Task: estimate the ML-DFT-r2SCAN result for Ac2O(CN2)2 (P3m1).
Answer: formation enthalpy -1.45 eV per atom